Estimates, from a fitted model

Columns: ML-estimated shear modulus [GPa]; ML-estimated linear thermal expansion coefficient [ppm/K]; ML-estimated bulk modulus B [GPa]; ML-estimated formation enthalpy [eV/atom]; ML-estimated volume per atom [Å³/atom]
YbDySi₄Rh₅ | 80 9.4 190 -1.1 15.5
Lu2Ta | 36 8.6 73 0.00 25
Eu₂PdCl₈ | 10 22.1 24 -1.9 25
YbRh | 36 13.1 120 -0.73 18.7
FePt₆ | 80 9.8 260 -0.13 14.7
FePb(SiO₃)₂ | 49 9.9 90 -2.4 12.3
HoCoPt₂ | 69 11.8 170 -0.79 16.5
TiC₀.₉₂₁₂B₀.₀₅₈₈ | 190 8.3 240 -1.0 10.5
SrCuSn | 27 17.9 48 -0.42 26
Pnma BeFe₂O₄ | 80 8.7 190 -2.1 9.5
Sr₂TiSiO₆ | 120 9.1 180 -3.4 11.0
SiV2O7 | 38 9.5 45 -2.5 13.2
SnMo₅O₂ | 69 8.7 210 -0.61 14.0
HoO₄Sb | 71 7.0 170 -2.7 12.6
Zn2Sn | 26 18.3 57 -0.01 21
Re0.5Ru0.5 | 200 6.1 340 -0.13 14.0
Er₀.₈Ca₄.₂Ge₄ | 36 15.7 54 -0.74 25
SrNd₂Be₂Ga₂O₉ | 75 10.3 150 -3.1 11.5
Pm3̄m Dy₃MnAu | 28 12.2 66 -0.41 25
Ca₂.₉₉Mg₀.₀₁Fe₁.₉₆Ga₀.₀₄Ge₃O₁₂ | 73 7.3 140 -2.4 11.7
SrMnCu | 17 18.5 37 0.02 24
Pm3̄n Ti₃Ge | 63 10.8 120 -0.48 16.2
P6₃/mmc Os₂GeC | 90 6.6 240 0.08 12.5
V2C2O | 110 9.1 200 -1.0 9.5